Surrogate-model predictions for possibly hypothetical materials.

ML-r²SCAN predicts that Mn3Se5 (P-4n2) has a ρλ figure of merit along the worst transport axis of 64 ×10⁻¹⁶ Ω m². ML-r²SCAN predicts that tetragonal intermetallic Al4ZnGa (P4/mcc) has a ρλ figure of merit along the worst transport axis of 8.8 ×10⁻¹⁶ Ω m². ML-r²SCAN gives monoclinic intermetallic Mg17MnAl11 (Cm) a ρλ figure of merit along the worst transport axis of 28.5 ×10⁻¹⁶ Ω m². ML-r²SCAN gives tetragonal intermetallic La2RhPt3Ga4 (P-4m2) a ρλ figure of merit along the worst transport axis of 31.9 ×10⁻¹⁶ Ω m². ML-r²SCAN predicts that tetragonal intermetallic MnFe5 (P4/mmm) has a ρλ figure of merit along the worst transport axis of 14.2 ×10⁻¹⁶ Ω m². ML-r²SCAN predicts that tetragonal CaAl7Sb2B2 (I4/mmm) has a ρλ figure of merit along the worst transport axis of 52 ×10⁻¹⁶ Ω m². ML-r²SCAN gives monoclinic intermetallic Ca3Zn4Sr2 (C2/m) a ρλ figure of merit along the worst transport axis of 25.9 ×10⁻¹⁶ Ω m². ML-r²SCAN gives monoclinic intermetallic MgCu4Al (C2/m) a ρλ figure of merit along the worst transport axis of 9.4 ×10⁻¹⁶ Ω m². ML-r²SCAN predicts that Cu6PtAl (Pmm2) has a ρλ figure of merit along the worst transport axis of 12.6 ×10⁻¹⁶ Ω m². ML-r²SCAN predicts that tetragonal actinium manganese iridium phosphide (Ac2MnIr4P3) (P-4m2) has a ρλ figure of merit along the worst transport axis of 57 ×10⁻¹⁶ Ω m². ML-r²SCAN predicts that CrFe (P4/mmm) has a ρλ figure of merit along the worst transport axis of 12.9 ×10⁻¹⁶ Ω m². ML-r²SCAN gives Sc6Ir2Zn (Immm) a ρλ figure of merit along the worst transport axis of 39.2 ×10⁻¹⁶ Ω m². ML-r²SCAN predicts that tetragonal barium gallium silicide (BaGa2Si2) (P4mm) has a ρλ figure of merit along the worst transport axis of 116 ×10⁻¹⁶ Ω m². ML-r²SCAN predicts that tetragonal intermetallic ZrRh5Sc4 (P4/mmm) has a ρλ figure of merit along the worst transport axis of 18.8 ×10⁻¹⁶ Ω m². ML-r²SCAN predicts that tetragonal zirconium vanadium ruthenium boride (ZrV2RuB) (P4/mmm) has a ρλ figure of merit along the worst transport axis of 26.6 ×10⁻¹⁶ Ω m². ML-r²SCAN predicts that monoclinic intermetallic Fe40Ni5Ag9 (C2/m) has a ρλ figure of merit along the worst transport axis of 14.5 ×10⁻¹⁶ Ω m². ML-r²SCAN predicts that tetragonal barium aluminum gallium germanide (Ba2Al3Ga4Ge) (P-4m2) has a ρλ figure of merit along the worst transport axis of 104 ×10⁻¹⁶ Ω m². ML-r²SCAN predicts that Ti2Pd9Cd (P4/mmm) has a ρλ figure of merit along the worst transport axis of 33.1 ×10⁻¹⁶ Ω m². ML-r²SCAN gives rhombohedral intermetallic Ba6Sn2CuAg (R3) a ρλ figure of merit along the worst transport axis of 253 ×10⁻¹⁶ Ω m². ML-r²SCAN gives orthorhombic intermetallic Sc2Cu3Al5 (Cmc21) a ρλ figure of merit along the worst transport axis of 64 ×10⁻¹⁶ Ω m². ML-r²SCAN gives tetragonal intermetallic AlCu6Pt3Au8 (P42mc) a ρλ figure of merit along the worst transport axis of 13.8 ×10⁻¹⁶ Ω m². ML-r²SCAN gives monoclinic hafnium nickel boride (HfNi4B4) (P2/c) a ρλ figure of merit along the worst transport axis of 18.0 ×10⁻¹⁶ Ω m². ML-r²SCAN predicts that orthorhombic intermetallic Ta4NbMo3 (Pmmm) has a ρλ figure of merit along the worst transport axis of 8.4 ×10⁻¹⁶ Ω m². ML-r²SCAN predicts that orthorhombic intermetallic Ca2Ni9Ga (Cmmm) has a ρλ figure of merit along the worst transport axis of 17.0 ×10⁻¹⁶ Ω m². ML-r²SCAN gives tetragonal intermetallic YSc2Pt5Rh (P4/mmm) a ρλ figure of merit along the worst transport axis of 24.6 ×10⁻¹⁶ Ω m². ML-r2SCAN+rVV10 predicts that monoclinic tin titanium selenide (Sn2TiSe6) (C2/m) has a ρλ figure of merit along the worst transport axis of 621 ×10⁻¹⁶ Ω m². ML-r²SCAN gives tetragonal ordered AuIn1.5Al0.5 (P-4m2) a ρλ figure of merit along the worst transport axis of 12.5 ×10⁻¹⁶ Ω m². ML-r²SCAN gives hexagonal HoVCP (P-6m2) a ρλ figure of merit along the worst transport axis of 39.5 ×10⁻¹⁶ Ω m². ML-r²SCAN gives tetragonal intermetallic Ba8Th (I4/mmm) a ρλ figure of merit along the worst transport axis of 57 ×10⁻¹⁶ Ω m². ML-r²SCAN gives rhombohedral intermetallic Nb3Cr8Pt (R3m) a ρλ figure of merit along the worst transport axis of 18.1 ×10⁻¹⁶ Ω m². ML-r²SCAN gives tetragonal intermetallic ZrAlAu2 (P4/mmm) a ρλ figure of merit along the worst transport axis of 12.1 ×10⁻¹⁶ Ω m². ML-r²SCAN gives La9Ni3Ir4Pt2 (P1) a ρλ figure of merit along the worst transport axis of 37.9 ×10⁻¹⁶ Ω m².